Surrogate-model predictions

ML-predicted r2SCAN+rVV10 predicts that the silver bromide (100)/germanium(110) interface has a separation work of 0.89 J m⁻².

ML-predicted r2SCAN+rVV10 gives the YCu₅(101̄0)/TaNi₂(001) interface a separation work of 3.83 J m⁻².

ML-predicted r2SCAN+rVV10 gives the ruthenium aluminide (110)/cesium(110) interface a separation work of 1.07 J m⁻².

ML-predicted r2SCAN+rVV10 gives the silicon carbide (110) (F4̄3m)/cubic germanium telluride (110) interface a separation work of 2.13 J m⁻².

ML-predicted r2SCAN+rVV10 predicts that the NbRu(110)/titanium nitride (100) interface has a separation work of 3.03 J m⁻².

ML-predicted r2SCAN+rVV10 predicts that the Cr₅B₃(101)/scandium monoselenide (100) interface has a separation work of 2.53 J m⁻².

ML-predicted r2SCAN+rVV10 gives the zirconium monogermanide (010)/titanium dioxide (101) (P4₂/mnm) interface (remark: this method failed a lab check: work of separation) a separation work of 1.81 J m⁻².

ML-predicted r2SCAN+rVV10 gives the ScRh₃(100)/Hf₃Al₃C₅(0001) interface a separation work of 4.74 J m⁻².